# Surrogate-model predictions for possibly hypothetical materials (not first-principles results)

[ML-r2SCAN meta-GGA] Sc30Mn5Sn7 [Pnnm], (510) surface plane: vacuum work function = 3.5 eV
[ML-r2SCAN meta-GGA] amorphous SiO2–HfO2 dielectric stack incorporating a layer of Mg–Sc–O with cation fractions of 75% Mg and 25% Sc (remark: a learned potential made the glass; this method failed a lab check; the HfO2 is largely crystalline): V_t shift = -0.31 V
[ML-r2SCAN meta-GGA] ZnTeO4 [P2_1/c]: hole effective mass = 2.0 m₀
[ML-r2SCAN+rVV10] amorphous In55Sn27Ge18 oxide (remark: a learned potential made the glass): formation energy E_f = -1.8 eV atom⁻¹